Estimates, from a fitted model

# ML-estimated lattice parameter a [Å]; ML-estimated enthalpy of formation ΔH_f [eV/atom]; ML-estimated temperature of fusion [kelvins]; ML-estimated volume per atom [Å³]
tungsten copper oxide W0.76Cu0.24O2 (P42/mnm) | 4.991 -1.94 1700 11.1
I4/mmm TiTl2Cl6 | 9.06 -1.52 730 26
Rb-In compound Rb3In (Fm-3m) | 9.25 -0.05 460 64
iridium gallium rhodium selenide Ir0.145Ga0.435Rh0.36Se2 (Pa-3) | 7.57 -0.53 1200 21
R-3m Sb2Te2.61Se0.39 | 4.205 -0.14 850 31
La-Ni-Ga compound LaNi2Ga (R-3m) | 4.474 -0.48 1300 18.1
Al-Ga-Y compound Al0.55Ga1.45Y (P6/mmm) | 4.280 -0.68 1600 21
Fm-3m K0.7Rb0.3H | 6.280 -0.29 780 24